In0.8125Al0.1875P0.8125Sb0.1875/In0.125Al0.75Ga0.125As0.125Sb0.875 on InAs(001) / ML-HSE06 + spin-orbit coupling (remark: this method failed a lab check) / electron barrier from the first layer into the second 0.78 eV
orthorhombic La3GaB2IrRu2Au3 (space group Cmmm, #65) / ML-DFT (r2SCAN) / bulk modulus 126 GPa
Co-doped Mo at 800 K / ML-DFT (r2SCAN) / free energy of segregation to grain boundaries -1.03 eV
monoclinic Li2MgSiTe2Se2 (space group Pc, #7) / ML-G0W0 with spin-orbit coupling / predicted band gap 3.55 eV
stack of two InOF monolayers / ML-r²SCAN+rVV10 (remark: this method failed a lab check) / work of separation 0.380 J/m²
cubic CuCr4Se8 (space group F-43m, #216) / ML-DFT (r2SCAN) (remark: without LO-TO splitting) / highest zone-center phonon frequency 279 cm-1
orthorhombic Bi2CdO5(010) surface (space group Pbca, #61) / ML-DFT (r2SCAN) / surface energy 0.64 J/m2
rhombohedral Pd3Te8(10-10) surface (space group R-3, #148) / ML-DFT (r2SCAN) / surface energy 0.30 J/m2
triclinic KNaTlAsSe2S2 (space group P-1, #2) / ML-r²SCAN+rVV10 / mean electron effective mass 0.79 m_e
amorphous Si57La24Zr15Al4 oxide / an ML model of a learned potential / density 3.77 g/cm³
β-AlxIn1−xGaO3 (x = 0.5)/β-(AlxGa1−x)2O3 (x = 0.75), coherently strained to (001)-oriented β-Ga2O3 / an ML model of a dielectric-dependent hybrid + spin-orbit coupling (remark: this method failed a lab check) / electron barrier from the first layer into the second 1.28 eV
monoclinic NaMo2S4(11-1) surface (space group P2/m, #10) / ML-DFT (r2SCAN) / work function 4.54 eV